Output of a DFT surrogate for materials that may not exist (not first-principles results).

ML-DFT-r2SCAN gives Mn<sub>3</sub>Pr<sub>2</sub>La<sub>2</sub>O<sub>12</sub> (#194) a ΔH<sub>f</sub> of -3.0 eV per atom.
ML-r2SCAN+rVV10 predicts that the C<sub>12</sub>H<sub>21</sub>ClN<sub>2</sub>O(10-2) surface (#2) (from the bulk band edges) has a valence band maximum below the vacuum level of 5.6 eV.
ML-r2SCAN+rVV10 predicts that Ta4N5 (I4/m) has a modulus of elasticity in shear of 191 GPa.
ML-DFT-r2SCAN gives MoRbK<sub>3</sub>O<sub>5</sub> (#1) a ΔH<sub>f</sub> of -2.0 eV per atom.
ML-r2SCAN+rVV10 with HSE06 band edges predicts that a film of CaCd<sub>2</sub>Sb<sub>2</sub>(0001) [P-3m1] on MgTiO<sub>3</sub>(0001) [R-3] has a valence band discontinuity ΔE<sub>v</sub> (positive if higher in CaCd<sub>2</sub>Sb<sub>2</sub>) of 4.0 eV.
ML-r2SCAN+rVV10 with HSE06 band edges predicts that W<sub>As</sub> in SiAs<sub>2</sub> (#55) (in the growth that favours it most) (remark: further charges may be stable) has a defect formation energy with E<sub>F</sub> halfway between the VBM and CBM of 4.2 eV.
ML-DFT-r2SCAN predicts that amorphous SiO2/HfO2 with an oxide layer of 75% Ta and 25% Ag (remark: a learned potential made the glass; this method failed a lab check; the HfO2 is largely crystalline) has a V<sub>t</sub> shift of -0.50 V.
ML-r2SCAN+rVV10 with HSE06 band edges predicts that TlF<sub>3</sub>(010) [Pnma] contacted by V<sub>6</sub>Si<sub>5</sub>(011) [Ibam] (remark: this method failed a lab check) has an n-type Schottky barrier of -0.7 eV.
ML-DFT-HSE06 predicts that the BaF<sub>2</sub>(331) surface (#225) (from the bulk band edges) has a valence band maximum below the vacuum level of 8.4 eV.
ML-r2SCAN+rVV10 with HSE06 band edges gives monolayer PbI2 on ZrSiS (remark: this method failed a lab check) an n-type Schottky barrier of 0.6 eV.
ML-r2SCAN+rVV10 with HSE06 band edges predicts that a film of BeSe(110) [F-43m] on CaSnO<sub>3</sub>(0001) [R-3] has a valence band discontinuity ΔE<sub>v</sub> (positive if higher in BeSe) of -0.7 eV.
ML-r2SCAN with HSE06 band edges predicts that ScB12 on Si(111) (remark: this method failed a lab check) has an n-type Schottky barrier of 0.4 eV.
ML-DFT-r2SCAN predicts that CrPd<sub>3</sub>S<sub>4</sub> (#215) has a predicted band gap of 0.0 eV.
ML-r2SCAN with HSE06 band edges gives Sc on Zn's site in ZnThN2 (I-42d) (remark: further charges may be stable) a (+/0) donor level above the valence band of 2.6 eV.
ML-DFT-r2SCAN predicts that a-SiC (2.608 g/cm3) (remark: a learned potential made the glass) has a static relative permittivity of 12.
ML-DFT-r2SCAN predicts that the K<sub>2</sub>B<sub>2</sub>Se<sub>7</sub>(11-1) surface (#15) has a valence band maximum below the vacuum level of 4.8 eV.
ML-DFT-r2SCAN predicts that the Sc<sub>3</sub>Si<sub>5</sub>/AlGaSb<sub>2</sub>(001) interface has an interfacial energy γ of 0.5 J m-2.
ML-r2SCAN with HSE06's shift gives a-La<sub>0.69</sub>Sn<sub>0.2</sub>Al<sub>0.11</sub>O<sub>1.6</sub> (remark: a learned potential made the glass; this method failed a lab check) a predicted band gap energy by the Tauc method of 4.5 eV.
ML-r2SCAN+U predicts that La2WO6 (I41/acd) has an electronic part of the relative permittivity (ε<sub>el</sub>) of 4.1.
ML-r2SCAN+rVV10 with HSE06 band edges predicts that an Ir(111)/sinoite-structured Si<sub>2</sub>N<sub>2</sub>O(110) stack has an n-type Schottky barrier of 4.6 eV.
ML-r2SCAN+rVV10 gives YB<sub>4</sub>(001) [P4/mbm] on a Bi(0001) [R-3m] substrate (remark: this method failed a lab check) an interface separation energy of 1.5 J m-2.
ML-DFT-r2SCAN predicts that MoNb<sub>2</sub>Sc<sub>2</sub>NpO<sub>13</sub> (#65) has a m<sub>e</sub>* of 3 mₑ.
ML-DFT-r2SCAN gives GaPd<sub>9</sub>La<sub>2</sub> (#65) a ΔH<sub>f</sub> of -0.7 eV per atom.
ML-r2SCAN+rVV10 predicts that FrRb<sub>2</sub>Ga<sub>2</sub>Sb<sub>2</sub>Au (#166) has a m<sub>e</sub>* of 0.3 mₑ.